Surrogate-model predictions

formula & system & theory & remark & result \\
\hline
α-quartz SiO2 & Be on Si's site next to interstitial Cu & ML-HSE06 & shallow levels aren't counted & transition level above valence band (+1/0) 2.24 eV \\
diamond & nearest-neighbour pair of Cl at a site normally held by C and an interstitial O atom & ML-estimated HSE06 & shallow levels aren't counted & ε(+2/+1) above the valence band maximum 0.88 eV \\
sapphire (Al2O3) & nearest-neighbor pair of a nickel interstitial and calcium replacing an aluminum atom & estimated HSE06 & shallow levels aren't counted & +3/+2 ionization level above the VBM 0.38 eV \\
4H-SiC & complex of Br at a C site and a Ge atom occupying a Si site & ML-HSE06 & shallow levels aren't counted & +3/+2 ionization level above the VBM 1.73 eV \\
m-HfO2 & Mg-on-Hf substitution next to the Cr interstitial & ML-estimated HSE06 & shallow levels aren't counted & E(-1/-2) − E_VBM 4.42 eV \\